{"formula": "GdSi/AlGaN2 (10-10)", "xc": "ML-r²SCAN", "interface energy [J m⁻²]": 0.8}
{"formula": "In2IrLi", "sg": "Cmme", "case": "(201) slab", "xc": "ML-r²SCAN", "WF [eV]": 3.8}